Machine-learning estimates, not calculations

R-3 CaSnO3(0001) on P-3m1 HfS2(0001) was studied in estimated r2SCAN+rVV10, where its separation work equals 0.4 J/m^2.
Within estimated r2SCAN+rVV10, RhF3(01-12) covered by OsP2(010) is found to have a separation work of 1.9 J/m^2.
Fm-3m PaN(100) on P4/mmm CuAu(110) was studied in estimated r2SCAN+rVV10, where its separation work equals 2.6 J/m^2.
YCrO3(001) covered by Zr(0001) was studied in estimated r2SCAN+rVV10 (remark: this method failed a lab check: work of separation), where its separation work equals 3.6 J/m^2.